orthorhombic Hg2AsO3F (space group Ibam) | ML-r2SCAN | effective mass of holes 0.90 m₀
monoclinic KCoHfS3 (space group P21/m) | ML-r2SCAN | effective mass of holes 4.0 m₀
triclinic MgFe2AgGeF10 (space group P-1) | ML-r2SCAN+U | effective mass of holes 38 m₀
Y2Al3GaCu3O12 (space group C2/m) | ML-r2SCAN+U | effective mass of holes 6.0 m₀
tetragonal Li4Y3GaMo8O32 (space group I-4) | ML-r2SCAN | effective mass of holes 10.4 m₀
monoclinic C6H5Cl2NaO4S (space group P21/c) | ML-r2SCAN+rVV10, without spin-orbit coupling, averaged at 300 K, over all directions | average hole effective mass 8.7 m₀
orthorhombic Ag5HCl4 (space group Immm) | ML-r2SCAN+rVV10 | effective mass of holes 0.91 m₀
monoclinic Ra3Hf2Al5F29 (space group P21) | ML-r2SCAN | effective mass of holes 35 m₀
monoclinic CsSBr2 (space group C2) | ML-r2SCAN+rVV10 | effective mass of holes 2.97 m₀
SrCa2Sc6Mn3O18 (space group Cc) | ML-r2SCAN+U | effective mass of holes 6.5 m₀
GeSbSe (space group Pnna) | ML-r2SCAN+rVV10 | effective mass of holes 1.20 m₀
triclinic Sr2YAlO5 (space group P-1) | ML-r2SCAN | effective mass of holes 3.15 m₀